ML-r2SCAN+U gives rubidium lead titanium oxide (Rb4PbTiO6) [C2/m, monoclinic] a mean electron mass of 0.68 electron masses.
ML-DFT (r2SCAN) gives Be2GeON2 [P63mc] a mean electron mass of 0.40 electron masses.
ML-DFT (r2SCAN) predicts that francium copper gallium fluoride (FrCuGaF6) [P-3m1, trigonal] has a mean electron mass of 21.3 electron masses.
ML-r2SCAN+rVV10 gives BaY2Te4 [Pnma] a mean electron mass of 0.44 electron masses.
ML-r2SCAN+rVV10 gives ordered ZrI0.5Br0.5N [P-3m1, trigonal] a mean electron mass of 0.67 electron masses.
ML-r2SCAN+U gives NaCeCu2Br8 [I422] a mean electron mass of 8.3 electron masses.
ML-r2SCAN+rVV10 predicts that potassium sodium silver phosphide (KNaAgP) [P2_1/m, monoclinic] has a mean electron mass of 0.32 electron masses.
ML-r2SCAN+U predicts that ordered BaW0.5Mo0.5O3 [P2_1/c, monoclinic] has a mean electron mass of 1.07 electron masses.
ML-r2SCAN+rVV10 gives ordered ZnTe0.25Se0.75 [Pmm2, orthorhombic] a mean electron mass of 0.135 electron masses.
ML-r2SCAN+rVV10 predicts that Cs2HgPo [Fm-3m] has a mean electron mass of 0.38 electron masses.
ML-r2SCAN+rVV10 predicts that Ba2Se3O8 [C2/c, monoclinic] has a mean electron mass of 3.1 electron masses.
ML-r2SCAN+U predicts that ZnSeO4 [Imma, orthorhombic] has a mean electron mass of 0.41 electron masses.
ML-r2SCAN+rVV10 predicts that C6H4F2CuB2 [P2_1/c, monoclinic] has a mean electron mass of 3.2 electron masses.
ML-r2SCAN+rVV10 predicts that francium sodium yttrium chloride (Fr2NaYCl6) [P2_1, monoclinic] has a mean electron mass of 2.22 electron masses.
ML-r2SCAN+rVV10 predicts that Ag2GeS3 [Cc, monoclinic] has a mean electron mass of 0.182 electron masses.
ML-DFT (r2SCAN) gives KNaNbOF5 [Pna21] a mean electron mass of 36 electron masses.
ML-DFT (r2SCAN) gives cesium samarium fluoride (CsSmF4) [Pnma, orthorhombic] a mean electron mass of 0.65 electron masses.
ML-DFT (r2SCAN) gives InHfSbO6 [Pmc2_1, orthorhombic] a mean electron mass of 0.35 electron masses.
ML-DFT (r2SCAN) gives Cs2HAsO4 [P2_1/m, monoclinic] a mean electron mass of 0.47 electron masses.
ML-DFT (r2SCAN) gives Ta2FeNiSn2 [I-42d] a mean electron mass of 0.76 electron masses.
ML-DFT (r2SCAN) predicts that radium calcium lead oxide (Ra3CaPb2O6) [P-3m1, trigonal] has a mean electron mass of 0.70 electron masses.
ML-r2SCAN+rVV10 predicts that Sc2Te2Se [P3112] has a mean electron mass of 0.69 electron masses.
ML-DFT (r2SCAN) predicts that AlLaO2(OH)2 [Pm] has a mean electron mass of 0.63 electron masses.
ML-r2SCAN+rVV10 predicts that Al12H15Cl2NO2S [Cc, monoclinic] has a mean electron mass of 1.89 electron masses.
ML-r2SCAN+rVV10 predicts that rubidium yttrium lead chloride (RbYPbCl6) [P312, trigonal] has a mean electron mass of 2.32 electron masses.
ML-r2SCAN+rVV10 gives cesium manganese scandium selenide (CsMnScSe3) [Cmcm, orthorhombic] a mean electron mass of 2.17 electron masses.
ML-r2SCAN+U gives thallium tin vanadium fluoride (TlSn2VF8) [P-1, triclinic] a mean electron mass of 22.3 electron masses.
ML-HSE06 with spin-orbit coupling where it matters, over all directions gives Li4Cd6Si3S12O4 [Pnma] a mean electron mass of 0.57 electron masses.
ML-DFT (r2SCAN) predicts that AgMn2InS4 [I-42m] has a mean electron mass of 0.31 electron masses.
ML-DFT (r2SCAN) predicts that rubidium lanthanum silver sulfide (RbLa2AgS4) [Cmcm, orthorhombic] has a mean electron mass of 0.93 electron masses.
ML-r2SCAN+rVV10 gives C10H14Br2ClF [P-1] a mean electron mass of 5.1 electron masses.
ML-r2SCAN+rVV10 gives K2AgAsO4 [P1, triclinic] a mean electron mass of 0.51 electron masses.